| crystal | symmetry | functional | estimated band gap [eV] |
|---|---|---|---|
| LiNb2O4N | Cmcm | ML-GW (G₀W₀@r2SCAN) | 3.74 |
| SrZn2F6 | C2/m | ML-GW (G₀W₀@r2SCAN) | 9.11 |
| LiCdCl3 | C2/m | ML-HSE06+D3 | 5.26 |
| BaLu2Se4 | Cmcm | ML-DD-RSH-CAM with spin-orbit coupling | 2.10 |
| Sn6Ge2TeSe8 | Pmc21 | ML-hybrid DFT (HSE06) | 0.85 |
| Ca2ThIr2 | I4/mmm | ML-hybrid DFT (HSE06) | 0.00 |
| NaMnCl4 | C2/c | ML-DD-RSH-CAM with spin-orbit coupling | 4.27 |
| Li11Gd3V2Si6N18 | Pca21 | ML-GW (G₀W₀@r2SCAN) | 3.53 |